Machine-learning estimates, not calculations

compound & space group & case & theory & remark & result \\
\hline
rutile SnO2 & No. 136 & O_i-Mo_Sn & estimated DFT-HSE06 & shallow levels aren't counted & donor ionization energy (+/0) 1.2 eV \\
sinoite (Si2N2O) & - & Ga_O-F_N & ML-estimated DFT-HSE06 & shallow levels aren't counted & donor ionization energy (+/0) 3.38 eV \\
monoclinic ZrO2 & No. 14 & Li_Zr-F_O & ML-estimated DFT-HSE06 & shallow levels aren't counted & transition level ε(2+/+) measured down from the CBM 4.77 eV \\
β-Si3N4 & No. 176 & La_Si-In_Si & estimated DFT-HSE06 & shallow levels aren't counted & transition level ε(-/2-) measured down from the CBM 3.79 eV \\
bixbyite In2O3 & - & Ta_In-Ca_In & ML-DFT-HSE06 & shallow levels aren't counted & transition level ε(2+/+) measured down from the CBM 2.56 eV \\
diamond (C) & - & Na_i-Be_i & ML-estimated DFT-HSE06 & shallow levels aren't counted & transition level ε(0/-) measured down from the CBM 0.27 eV \\
wurtzite AlN & No. 186 & Sn_Al-Fe_Al & ML-DFT-HSE06 & shallow levels aren't counted & transition level ε(0/2-) measured down from the CBM 0.7 eV \\
A-La2O3 & - & Mn_i-Lu_La & surrogate DFT-HSE06 & shallow levels aren't counted & transition level ε(0/-) measured down from the CBM 0.95 eV \\
zinc-blende GaSb & F-43m & Mg on Ga's site next to a vacancy of Sb & ML-DFT-HSE06 & shallow levels aren't counted & transition level ε(0/2-) measured down from the CBM 0.2 eV \\
tetragonal SrTiO3 & No. 140 & F_O-C_O & ML-predicted DFT-HSE06 & shallow levels aren't counted & transition level ε(7+/5+) measured down from the CBM 1.66 eV \\
tetragonal GeO2 & - & Sc_Ge-Al_Ge & estimated DFT-HSE06 & shallow levels aren't counted & donor ionization energy (+/0) 3.62 eV \\
zinc-blende BAs & - & P_As-K_B & ML-estimated DFT-HSE06 & shallow levels aren't counted & transition level ε(-/2-) measured down from the CBM 0.42 eV \\